Estimated by a model fitted to DFT

| formula | theory | remark | work of separation [J m⁻²] |
|---|---|---|---|
| monoclinic MgWO4 (010)/monoclinic ScNbO4 (010) interface | surrogate r2SCAN+rVV10 | - | 1.68 |
| cubic HfRu (110)/hexagonal ZnO (11-20) interface | surrogate r2SCAN+rVV10 | this method failed a lab check: work of separation | 2.82 |
| hexagonal La (0001)/cubic Fe (110) interface | surrogate r2SCAN+rVV10 | - | 3.07 |
| trigonal TiTe2 (0001)/low-temperature CrI3 (0001) interface | surrogate r2SCAN+rVV10 | this method failed a lab check: work of separation | 0.22 |
| Pm-3m SrTiO3(110) on Pbca PdSe2(001) | surrogate r2SCAN+rVV10 | - | 0.48 |
| I4/mmm Pt2Si(100) on Cmc21 BaZnF4(010) | surrogate r2SCAN+rVV10 | this method failed a lab check: work of separation | 0.47 |
| tetragonal W2B (101)/body-centered cubic Mo (110) interface | surrogate r2SCAN+rVV10 | - | 5.43 |
| Fm-3m HoTe(100) on P63/mmc PdTe(10-10) | surrogate r2SCAN+rVV10 | - | 1.09 |
| rhombohedral Ni3S2 (10-11)/body-centered cubic Ta (110) interface | surrogate r2SCAN+rVV10 | - | 3.7 |
| tetragonal CoPt (001)/trigonal Co2AlSi2 (01-11) interface | surrogate r2SCAN+rVV10 | - | 4.62 |
| rhombohedral BaTiO3 (11-20)/orthorhombic La2TiO5 (001) interface | surrogate r2SCAN+rVV10 | - | 1.48 |
| cubic Lu2Ti2O7 (110)/cubic CdS (110) interface | surrogate r2SCAN+rVV10 | - | 0.53 |
| Pnnm CrB4(100) on I4/mmm WSi2(101) | surrogate r2SCAN+rVV10 | - | 4.05 |
| chalcopyrite CaGeN2 (001)/orthorhombic Sb2Se3 (100) interface | surrogate r2SCAN+rVV10 | - | 0.92 |
| trigonal Ni2In3 (10-10)/trigonal Ag2BaS2 (10-11) interface | surrogate r2SCAN+rVV10 | this method failed a lab check: work of separation | 1.06 |
| cubic YZn (100)/rhombohedral NaN3 (01-12) interface | surrogate r2SCAN+rVV10 | this method failed a lab check: work of separation | 0.82 |
| orthorhombic BaAg2 (011)/monoclinic LaTaO4 (001) interface | surrogate r2SCAN+rVV10 | this method failed a lab check: work of separation | 1.12 |
| tetragonal TaTe4 (110)/cubic Ir (110) interface | surrogate r2SCAN+rVV10 | - | 2.25 |
| AgMg (110) coating on LiCl (001) (rock salt type) | surrogate r2SCAN+rVV10 | this method failed a lab check: a work of adhesion's change between two substrates | 0.29 |
| scheelite-type CaZnF4 (001)/tetragonal CuBSe2 (101) interface | surrogate r2SCAN+rVV10 | - | 0.55 |
| cubic Nb3Sn (111)/cubic MgPd (100) interface | surrogate r2SCAN+rVV10 | - | 3.52 |
| cubic Nb3Pt (110)/cubic ZnS (100) interface | surrogate r2SCAN+rVV10 | this method failed a lab check: work of separation | 2.82 |
| cubic LaAlO3 (100)/cubic Si (100) interface | surrogate r2SCAN+rVV10 | - | 2.38 |
| tetragonal Nb21S8 (110)/tetragonal CuAl2 (101) interface | surrogate r2SCAN+rVV10 | - | 3.94 |